Properties predicted by machine learning:

| Crystal | Space group | System | Functional | Remark | Result |
|---|---|---|---|---|---|
| LaScO3/SrSnO3 heterojunction, coherently strained to (001)-oriented BiInO3 | - | - | an ML model of a dielectric-dependent hybrid + spin-orbit coupling | this method failed a lab check | hole barrier from the first layer into the second 0.58 eV |
| Ni2CrAl | Fm-3m | (110) surface | ML-BEEF-vdW, on RPBE's structures | - | adsorption energy of S by BEEF-vdW -2.29 eV |
| NiMnSe2 | P-3m1 | (0001) surface | ML-r2SCAN+rVV10 | - | surface energy 0.76 J/m² |
| AgBiSn2F8 | I422 | (112) surface | ML-r²SCAN | - | surface energy 0.24 J/m² |
| MoS2 | R3m | Mn substituting for Mo | ML-r2SCAN+rVV10 with HSE06 band edges | further charges may be stable | transition level above valence band (+1/0) 0.13 eV |
| Ag5InGe | P4/mmm | (110) surface | an ML model of the study of adsorption in HSE06 (starting from r2SCAN's structures) | - | adsorption energy of H by HSE06 0.11 eV |
| LaSn4Te2 | P-3m1 | - | ML-HSE | - | predicted band gap 0.00 eV |
| Rb3In3SiO8 | R-3m | - | ML-r²SCAN | - | hole mass 2.70 m_e |
| crystalline Hf3TaC4 on amorphous HfSiO4 | - | - | ML-r²SCAN | a learned potential made the glass | unrelaxed work of separation 1.28 J/m² |
| Al0.5Ga0.5As0.875Sb0.125/GaAs on AlAs0.6875P0.3125(001) | - | - | ML-HSE06 + spin-orbit coupling | this method failed a lab check | electron barrier from the first layer into the second -0.19 eV |
| 1L WSe2 covered by a-Hf0.9In0.1O1.95 | - | - | ML-r2SCAN with hybrid band edges | a learned potential made the glass; this method failed a lab check | electron barrier 1.16 eV |
| Cs2CaSn2S4 | C2/m | - | ML-r2SCAN+rVV10 | - | mean electron mass 0.45 electron masses |